ordered CdS₀.₅Se₀.₅ (001) (I4̄2d), from the bulk band edges by ML-HSE => valence band maximum below the vacuum level 6.07 eV
Fd-3m MgSc2S4(110) on I4/mmm Na2HgO2(001) by ML-r2SCAN+rVV10 with HSE06 band edges => valence band offset ΔEv (positive if lower in Na₂HgO₂) -0.39 eV
Hf2NbGe2 (P4/mbm), (211) surface by ML-r²SCAN => workfunction 4.06 eV
1L-MoSe₂/CuZn(110) interface by ML-r2SCAN+rVV10 => unrelaxed W_sep 0.67 J/m^2
BeN₄OP₂Zn (Cmc2₁) by ML-r2SCAN+U => mean linear CTE at room temperature 3.4 ×10⁻⁶ K⁻¹
Zr₀.₅₈La₀.₂₆Ta₀.₀₉Si₀.₀₇Ox glass by ML-r2SCAN+rVV10 (remark: a learned potential made the glass) => density (d) 5.81 g/cm³
monolayer HfS2 on In(001) by ML-r2SCAN+rVV10 with HSE06 band edges (remark: this method failed a lab check) => n-type SBH 0.27 eV
CuSe₄Ti₂ (Fd3̄m) by ML-r2SCAN+rVV10 => compression modulus 85 GPa
CeInTe₃ (Pnma), Te_In defect, at the chemical potential limit most favorable to the defect by ML-r2SCAN+rVV10 with HSE06 band edges (remark: further charges may be stable) => defect formation energy at mid-gap 1.07 eV
amorphous B54Nb29Mo17 oxide by ML-r2SCAN+rVV10 (remark: a learned potential made the glass) => density (d) 3.32 g/cm³
BaMn2P2 (I4/mmm) by ML-r2SCAN+rVV10 => mh* 1.03 mₑ
SrTiO₃(110) [Pm3̄m] contacted by NbIr₃(110) [Pm3̄m] by ML-r2SCAN+rVV10 with HSE06 band edges (remark: this method failed a lab check) => n-type SBH 0.30 eV